crystal & functional & remark & gate electrode EWF [eV] \\
\hline
Ru₃Al deposited on Al₂O₃, with 4.5 interfacial O atoms per nm² & ML-DFT-r2SCAN & a learned potential made the glass; this method failed a lab check & 4.97 \\
crystalline MoIrN₂ deposited on HfSiO₄, with 4.5 interfacial O atoms per nm² & ML-DFT-r2SCAN & a learned potential made the glass; this method failed a lab check & 5.45 \\